crystal & symmetry & theory & enthalpy of formation [eV/atom] \\
\hline
NaTeF5 & Pnma & ML-r2SCAN+rVV10 & -2.6 \\
In2BeGe5S12 & P1 & ML-DFT (r2SCAN) & -0.5 \\
Al2Ge & Fm-3m & ML-DFT (r2SCAN) & 0.2 \\
Cd6ZnCaS8 & I-42m & ML-r2SCAN+rVV10 & -1.0 \\